ML-r²SCAN+rVV10 predicts that YSAuSb [F-43m] has a vibrational contribution to the free energy at 1000 K of -493 meV per atom. ML-r²SCAN+rVV10 predicts that FeAs2O4 [C2/m] has a vibrational contribution to the free energy at 1000 K of -249 meV per atom. ML-r2SCAN meta-GGA gives the Hf-Ta-Mn compound HfTa5Mn4 [P4/mmm] a vibrational contribution to the free energy at 1000 K of -370 meV per atom. ML-r²SCAN+U predicts that NaTlUCl6 [P-31c] has a vibrational contribution to the free energy at 1000 K of -510 meV per atom. ML-r²SCAN+rVV10 predicts that Al2MgS2Se2 [P1] has a vibrational contribution to the free energy at 1000 K of -318 meV per atom. ML-r²SCAN+rVV10 gives Ba5Ca3Te8 [R-3m] a vibrational contribution to the free energy at 1000 K of -535 meV per atom. ML-r2SCAN meta-GGA gives Fe5Bi3 [P63/mcm] a vibrational contribution to the free energy at 1000 K of -473 meV per atom. ML-r2SCAN meta-GGA predicts that the strontium calcium ruthenium oxide SrCa2RuO5 [Immm] has a vibrational contribution to the free energy at 1000 K of -253 meV per atom. ML-r2SCAN meta-GGA predicts that Ga2Li4Cs2Te3S3 [C2/c] has a vibrational contribution to the free energy at 1000 K of -418 meV per atom. ML-r2SCAN meta-GGA predicts that MgSiO3 [C2/c] has a vibrational contribution to the free energy at 1000 K of -122 meV per atom. ML-r²SCAN+U predicts that Sc3Nb3Ni7Mo2O24 [R-3] has a vibrational contribution to the free energy at 1000 K of -203 meV per atom. ML-r²SCAN+rVV10 predicts that Rb8BaGa2I5Br11 [P21] has a vibrational contribution to the free energy at 1000 K of -593 meV per atom. ML-r²SCAN+rVV10 predicts that the palladium tin oxide PdSnO3 [P2_1/m] has a vibrational contribution to the free energy at 1000 K of -209 meV per atom. ML-r²SCAN+rVV10 gives H6O2SnCl6 [C2/c] a vibrational contribution to the free energy at 1000 K of -155 meV per atom. ML-r²SCAN+rVV10 predicts that MgMnSe2 [P4/mmm] has a vibrational contribution to the free energy at 1000 K of -421 meV per atom. ML-r²SCAN+rVV10 gives In2CuSe3S [P1] a vibrational contribution to the free energy at 1000 K of -451 meV per atom. ML-r2SCAN meta-GGA predicts that Sr4LiSb3O12 [Im-3m] has a vibrational contribution to the free energy at 1000 K of -257 meV per atom. ML-r²SCAN+rVV10 gives K4LaSm3Se8 [Cmce] a vibrational contribution to the free energy at 1000 K of -473 meV per atom. ML-r²SCAN+rVV10 predicts that Fr2AgTaS4 [Fddd] has a vibrational contribution to the free energy at 1000 K of -485 meV per atom. ML-r2SCAN meta-GGA gives the cesium bismuth fluoride Cs3BiF6 [P2_1/c] a vibrational contribution to the free energy at 1000 K of -493 meV per atom. ML-r2SCAN meta-GGA predicts that the holmium indium oxide HoInO3 [Pnma] has a vibrational contribution to the free energy at 1000 K of -268 meV per atom. ML-r2SCAN meta-GGA gives Cu6Mg3Ge3Te6Se2S4 [Pmma] a vibrational contribution to the free energy at 1000 K of -422 meV per atom. ML-r2SCAN meta-GGA predicts that Tb5B4N9 [Pbcm] has a vibrational contribution to the free energy at 1000 K of -161 meV per atom. ML-r2SCAN meta-GGA gives Mg4OF6 [P4_2/nmc] a vibrational contribution to the free energy at 1000 K of -207 meV per atom.